Formula  Space group  Case  Method  Barrier height for migration [eV]
Al1 Ga3 P4  P4/nmm  Al(i) diffusion, ion charge: 3, path: the easiest  ML-HSE06 on a learned potential's paths  1.12